Formula & Symmetry & System & Theory & Result \\
\hline
Au4Bi3Te & Pm-3m & - & ML-r²SCAN+rVV10 & formation enthalpy 0.04 eV/atom \\
TiSrF$_{5}$ & C2/c & one titanium and one strontium atom with their lattice sites swapped, charge: 0 & ML-r²SCAN+U & close anti-site pair energy 2.16 eV \\